Estimates for ideal, clean interfaces

With ML-estimated r2SCAN+rVV10, we obtain for BaS₃ (100) [P4̄2₁m] with an YSF (0001) [P6₃/mmc] overlayer an ideal work of separation of 1.28 J/m².
Calculations on K (100) [Im3̄m] with a Pd₇Se₄ (100) [P2₁2₁2] overlayer with ML-estimated r2SCAN+rVV10 yield an ideal work of separation of 1.5 J/m².
With ML-estimated r2SCAN+rVV10, we obtain for Rb₂ZnCl₄ (010) [Pnma] with a TiRu (100) [Pm3̄m] overlayer (remark: this method failed a lab check: work of separation) an ideal work of separation of 0.66 J/m².
Calculations on P6/mmm ThNi2(0001) on Pbcn Mo2C(010) with ML-estimated r2SCAN+rVV10 yield an ideal work of separation of 4.73 J/m².
With ML-estimated r2SCAN+rVV10, we obtain for TaS₃ (102̄) [P2₁/m] with a Pb (100) [Fm3̄m] overlayer an ideal work of separation of 0.36 J/m².
With ML-estimated r2SCAN+rVV10, we obtain for Ca₂Si (100) [Pnma] with a Ni₂In₃ (011̄1) [P3̄m1] overlayer (remark: this method failed a lab check: work of separation) an ideal work of separation of 1.37 J/m².
Calculations on Zr₂Se (110) [Pnnm] with a Be (101̄0) [P6₃/mmc] overlayer with ML-estimated r2SCAN+rVV10 yield an ideal work of separation of 3.29 J/m².
With ML-estimated r2SCAN+rVV10, we obtain for TlCl (110) [Pm3̄m] with a Ba₂ZrO₄ (001) [I4/mmm] overlayer an ideal work of separation of 0.53 J/m².